# A fitted model's guesses for materials that may not exist (not simulated directly)

## Cd$_{2}$Ga$_{6}$S$_{12}$Se$_{2}$Te$_{3}$ (I$\bar{4}$)
ML-r2SCAN shifted to the HSE06 gap results
RI at 589 nm: 2.97

## BrClLu$_{2}$S$_{2}$ (Pmm2)
ML-r2SCAN+rVV10 shifted to the HSE06 gap results
RI at 589 nm: 2.21

## NdOPZn (R$\bar{3}$m)
ML-r2SCAN shifted to the HSE06 gap results
RI at 589 nm: 3.00

## Br$_{2}$I$_{2}$Rb$_{2}$Sr (C2/m)
ML-r2SCAN+rVV10 shifted to the HSE06 gap results
RI at 589 nm: 1.75

## La$_{2}$O$_{9}$Ti$_{3}$ (P2$_{1}$/m)
ML-r2SCAN shifted to the HSE06 gap results
RI at 589 nm: 2.26

## Rb4GeSiO6 (Cm)
ML-r2SCAN shifted to the HSE06 gap results
RI at 589 nm: 1.62

## Ga$_{6}$Ge$_{3}$Na$_{9}$S$_{2}$Se$_{19}$ (Cm)
ML-r2SCAN+rVV10 shifted to the HSE06 gap results
RI at 589 nm: 2.47

## AuBi$_{3}$S$_{6}$ (Cmc2$_{1}$)
ML-r2SCAN+rVV10 shifted to the HSE06 gap results
RI at 589 nm: 4.31

## In$_{2}$NiO$_{4}$ (P$\bar{3}$m1)
ML-r2SCAN+rVV10 shifted to the HSE06 gap results
RI at 589 nm: 2.12

## Co$_{2}$F$_{8}$Si (C2/m)
ML-r2SCAN+U shifted to the HSE06 gap results
RI at 589 nm: 1.48

## GeMgO$_{8}$P$_{2}$ (C2/m)
ML-r2SCAN shifted to the HSE06 gap results
RI at 589 nm: 1.69

## In9Ge10P3Se10 (P1)
ML-r2SCAN+rVV10 shifted to the HSE06 gap results
RI at 589 nm: 3.92

## AgBiCoF$_{6}$ (P$\bar{3}$1c)
ML-r2SCAN+U shifted to the HSE06 gap results
RI at 589 nm: 1.68

## AsFr$_{3}$P$_{7}$Zn$_{2}$ (C2/m)
ML-r2SCAN+rVV10 shifted to the HSE06 gap results
RI at 589 nm: 2.98

## InO$_{6}$RaSbSr (F$\bar{4}$3m)
ML-r2SCAN shifted to the HSE06 gap results
RI at 589 nm: 2.02

## C$_{10}$H$_{4}$Br$_{4}$N$_{2}$O$_{2}$ (C2/c)
ML-r2SCAN+rVV10 shifted to the HSE06 gap results
RI at 589 nm: 1.96